C at the P position (C_P) in P₂Re₂Si (P-4c2) was studied in ML-HSE06 hybrid DFT (remark: further charges may be stable), where its (0/−1) charge transition level above the VBM equals 0.1 eV.